{"compound": "GaSb0.75As0.25/Al0.9375Ga0.0625As0.3125P0.6875 heterostructure grown on GaAs0.9375P0.0625(001)", "method": "ML-HSE06 + SOC", "remark": "this method failed a lab check", "hole barrier from the first layer into the second [eV]": 1.71}
{"compound": "amorphous Sb52Ta48 oxide", "method": "an ML model of a learned potential", "density [g/cm³]": 5.45}